# Values estimated by a neural network for known or invented materials (not simulated directly)

Bi2Br2Ca3O5 (space group R3m, rhombohedral) by ML-r2SCAN => formation energy -2.2 eV per atom
Ga4Mn5NiPb3 (space group P4/mmm, tetragonal) by ML-r2SCAN => formation energy 0.0 eV per atom
Pt (space group Fm-3m), dilute Sc solute by ML-r2SCAN => solution energy relative to the elemental solute -4.4 eV
TiSn2S4 (space group Imma) by ML-HSE06 => predicted energy band gap 0.1 eV
two-layer Ca(SH)2 by ML-r2SCAN+rVV10 (remark: this method failed a lab check) => work of adhesion 0.29 J m-2
BaF4NO (space group C2/m, monoclinic) by ML-r2SCAN+rVV10 => B_0 35 GPa
BaO9Si3Sn (space group P-6c2, hexagonal), Al incorporated on the Si sublattice, optimal growth conditions for forming the defect by ML-r2SCAN with HSE06 band edges (remark: further charges may be stable) => formation energy (E_F = E_g/2) 0.7 eV
Ga3N20Sc3Si6Zn3Zr3 (space group Pc, monoclinic) by ML-r2SCAN => effective mass of electrons 1.7 m0
BaCuGe (space group P-62m, hexagonal) by ML-r2SCAN => unscreened plasma frequency 2.8 eV
rubidium hexafluorogermanate (space group Fdd2, orthorhombic), Rb and F on each other's sites, charge: 0 by ML-r2SCAN => swap energy ΔE_swap for two nearby atoms 4.0 eV
Ca6Ce2Se9 (space group P-31m) by ML-r2SCAN+rVV10 => B_0 50 GPa
In0.0625Ga0.9375As–In0.4375Al0.375Ga0.1875P heterointerface, pseudomorphic on GaAs(001) by ML-HSE06 with spin–orbit coupling (remark: this method failed a lab check) => E_c(In0.4375Al0.375Ga0.1875P) - E_c(In0.0625Ga0.9375As) 0.3 eV
CaZr2N2Se2 (space group R-3m), (10-10) surface by ML-RPBE => RPBE E_ad(OH) 0.1 eV
Ta3V7 (space group C2/m, monoclinic), (112) face by ML-r2SCAN => workfunction 4.6 eV
Ac4C3 (space group I-43d, cubic), at 300 kelvin by ML-r2SCAN => lattice contribution to thermal conductivity in the isotopically pure limit 1.7 W/(m K)
C10H15N9Pb (space group P-1) by ML-r2SCAN+rVV10 => effective mass of electrons 3 m0
Ag12B21Ni7 (space group Imm2, orthorhombic) by ML-r2SCAN => unscreened plasma frequency 2.9 eV
copper(I) oxide (space group Pbcn, orthorhombic), (023) face by ML-r2SCAN => workfunction 5.1 eV
F5GaHg (space group C2/c, monoclinic), Te incorporated on the F sublattice by ML-HSE06 (remark: further charges may be stable) => (+/0) defect level above the top of the valence band 2.8 eV
GaNaSb2 (space group P4_2/mnm, tetragonal), interstitial H, optimal growth conditions for forming the defect by ML-r2SCAN+rVV10 with HSE06 band edges (remark: further charges may be stable) => formation energy (E_F = E_g/2) 1.5 eV
Ir(111)/TaC(001) by ML-r2SCAN+rVV10 (remark: this method failed a lab check) => interfacial work of separation 3.8 J m-2
P6_3/mmc LaSeF(0001) contacted by P2_1/m HfTe3(001) by ML-r2SCAN+rVV10 with HSE06 band edges (remark: this method failed a lab check) => Φ_Bn 1.9 eV
Cs3InNSb (space group Ima2, orthorhombic) by ML-r2SCAN+rVV10 => predicted energy band gap 0.9 eV
R-3 MnTiO3(01-12) on Pm-3m PbTiO3(100) by ML-r2SCAN+rVV10 with HSE06 band edges => E_v(MnTiO3) - E_v(PbTiO3) 0.6 eV